Values estimated by a neural network

With ML-r2SCAN+rVV10, we obtain for C14H14V2O2S (P-1, No. 2) a predicted least direct gap of 2.10 eV.
Calculations on Na2In2SeS3 (C2) with ML-r2SCAN+rVV10 shifted to the HSE06 gap yield a refractive index at long wavelengths of 2.14.
With ML-r2SCAN, we obtain for Ba5Sr15Al6Pd2 (P3) a highest plasma frequency of 1.09 eV.
With ML-r2SCAN, we obtain for Hf2MgN3 (P-3m1, No. 164) an elastic constant (C11) of 472 GPa.
With ML-r2SCAN, we obtain for CaGa12Ni4 (Im-3, No. 204) an interband ε2 (1.25 eV) of 45.2.
With ML-r2SCAN, we obtain for a neutral Se vacancy (VSe) in FrS2Se3 (P-3m1, No. 164) a change of the net moment by a vacancy of -0.002 μB.
Calculations on Ge6Ir7Y4 (Im-3m, No. 229) with ML-r2SCAN yield a volume of 17.1 Å³ per atom.
With ML-r2SCAN, we obtain for Ca3H13K3RuSc (Cc, No. 9) an electron polaron binding of 169 meV.
Calculations on Rb3BeAu2I8Cl3 (Pma2) with ML-r2SCAN+rVV10 yield a vibrational free energy (50 K) of 19.1 meV/atom.
With ML-r2SCAN+rVV10 shifted to the HSE06 gap, we obtain for AgBr4Cl8Li3Pb4 (P212121, No. 19) a birefringence at long wavelengths of 0.032.
With ML-r2SCAN+rVV10, we obtain for RhSbO4 (C2/m) (at 300 K) a median speed (heat carriers) of 4.04 km/s.
Calculations on Ag4AlSc3Sn4 (R-3m, No. 166) with ML-r2SCAN yield a Debye temperature of 252 K.